Compound; Symmetry; System; Theory; Ionization potential [eV]
Be4TeSe3; I-42m; (102) surface plane, from the bulk band edges; ML-r2SCAN; 5.88